Machine-learning estimates, not calculations

formula  symmetry  case  theory  remark  result
wurtzite AlN  P63mc  Mn substituting for Al paired with an extra, interstitial Na atom  ML-HSE06  -  association energy for Mn_Al(+1) + Na_i(+1) → Mn_Al–Na_i(+2) -0.31 eV
diamond cubic Si  Fd-3m  P on Si's site next to interstitial vanadium (V, which isn't a vacancy)  ML-predicted hybrid DFT (HSE06)  -  pair binding energy (positive means attraction) for (P_Si-vanadium_i)⁰ formed from P_Si⁺¹ + vanadium_i⁰ + e⁻ 0.51 eV
SiGe, ordered as zinc blende (the real alloy is random)  -  Sb-on-Si substitution and interstitial H on neighbouring sites  surrogate HSE06  -  binding energy (positive if they attract) (between neutral defects) 1.46 eV
InGaZnO4  P2/m  Ge on Ga's site next to a vacancy of Zn, an ordered alloy  surrogate HSE06  -  association energy for Ge_Ga(+1) + v_Zn(-2) → Ge_Ga–v_Zn(-1) 0.87 eV
zinc-blende GaAs  F-43m  substitutional Cl on the As site immediately neighbouring Si on the Ga sublattice  surrogate HSE06  shallow levels aren't counted  (+1/-1) level measured from the valence band maximum 1.23 eV
sphalerite-type CdTe  -  1NN complex of O on the Te sublattice with the Cd vacancy  ML-predicted HSE06  -  association energy for O_Te(0) + v_Cd(-2) → O_Te–v_Cd(-2) 0.32 eV
α-Al2O3  R-3c  As_Al-C_i complex  surrogate HSE06  -  binding energy (positive if they attract) (As_Al(-2) + C_i(-2) → As_Al–C_i(-4)) 0.22 eV
monoclinic HfO2  P21/c  interstitial Li next to interstitial vanadium (V, which isn't a vacancy)  ML-predicted HSE06  shallow levels aren't counted  transition level ε(-/2-) measured from the VBM 5.63 eV